* Na2CuIrO4 [C2221], (110) surface: ML-RPBE RPBE-calculated hydrogen adsorption energy ΔE_H* -0.87 eV
* LaGa3SnS7 [#14], interstitial hydrogen atom: an ML model of the study of a defect (r2SCAN+rVV10, against HSE06's band edges) (remark: further charges may be stable) ΔHf of the defect at EF = E_VBM + Eg/2 in its most favorable growth limit 1.38 eV
* In3Re deposited on Al2O3, with 4.5 O/nm² at the interface: ML-DFT-r2SCAN (remark: a learned potential made the glass; this method failed a lab check) EWF 4.61 eV
* SmCuPb [#2]: ML-DFT-r2SCAN formation enthalpy -0.46 eV per atom
* SrY5Mg6 [Immm]: ML-DFT-r2SCAN plasma frequency 2.91 eV
* Y0.7Si0.3O1.65 on top of 4H-SiC: ML-r2SCAN with hybrid band edges (remark: a learned potential made the glass; this method failed a lab check) conduction-band offset ΔEc (barrier for electrons) 1.03 eV
* Ta5Si3(211)/AlN(11-20) interface: ML-r2SCAN+rVV10 with HSE06 band edges (remark: this method failed a lab check) Schottky barrier height for electrons 2.53 eV
* LaB2Si [#166], boron–silicon anti-site defect pair, charge: 0: ML-DFT-r2SCAN antisite pair formation energy (nearby sites) 1.71 eV